Calculated results with some random noise added

With approximate HSE06, we obtain for a nearest-neighbor pair of interstitial F and a C_O substitution in monoclinic HfO2 [P21/c] (remark: C_O–F_i(+5) can rearrange into a lower defect; C_O–F_i(+5) may not be converged; C_O–F_i(+4) can rearrange into a lower defect; C_O–F_i can rearrange into a lower defect) a ε(+5/+4) measured down from the conduction band edge of 3.93 eV.

With approximate HSE06, we obtain for a complex of a single O interstitial and the Sn-on-Ga substitution at nearest-neighbour separation in β-Ga2O3 (remark: Sn_Ga–O_i(+1) is lower with its parts further apart) a CBM-referenced depth of ε(+2/+1) of 3.28 eV.